Provenance: each value below was estimated by a machine-learned model emulating the named method, and none was calculated or measured. Some random noise has been added.

The entry for the Ru(0001)/HfO2(001) (baddeleyite structure) interface after the addition of a sheet density of 1.3e15 Mg atoms per cm² (remark: this method failed a lab check: a work of adhesion's change between two substrates) records the ML-predicted r2SCAN+rVV10 work of separation after relaxation as about 1.59 J/m².
The ML-predicted r2SCAN value of the relaxed adhesion energy (work per area to split the interface, minimized over which surface keeps the impurity) for an overlayer of In(101) on Sr-ended SrVO3(001) (cubic perovskite structure) with 2.7 atoms of Mn per square nanometre at the buried interface (remark: not checked against measurements) is 0.6 J/m².
Q: What is the ML-predicted HSE06 Eb (isolated defects minus complex) for neutral defects for a Sb–Sr defect pair (Sb_Mg–Sr_Mg) in B1 magnesium oxide? A: 1.2 eV.
In ML-predicted r2SCAN, the interface segregation energy associated with an extra Ru atom between lattice sites located at the Ge(001)/Sc boundary (remark: an idealized interface) is about -2.5 eV.
ML-predicted HSE06 predicts the binding energy for neutral pair from neutral constituents (> 0 is attractive) for a pair made of P substituting for Si and the Cu interstitial (P_Si–Cu_i) in zinc blende SiGe (an ordered alloy) to be 0.5 eV.
Note on the Pd(111)/C-ended WC(0001) (tungsten carbide structure) boundary decorated with B impurities at 8.0e14 cm⁻² (remark: this method has passed no lab check, and failed one on pairs that react): interfacial work of separation (both surfaces relaxed, impurity retained by the one that binds it more strongly) with ML-predicted r2SCAN+rVV10 is 2.0 J/m².
For interstitial Al at the interface that Si(001) forms with NbAu2 (remark: an idealized interface), the ML-predicted r2SCAN segregation energy per atom (most stable interface position minus a position inside the semiconductor) is -2.7 eV.
The ML-predicted HSE06 functional places the E<sub>bind</sub> (energy released on pairing) for neutral pair from neutral constituents for a nearest-neighbor P<sub>Te</sub>–Sc<sub>Zn</sub> pair in zinc telluride (ZnTe) (F-43m) at 2.3 eV.
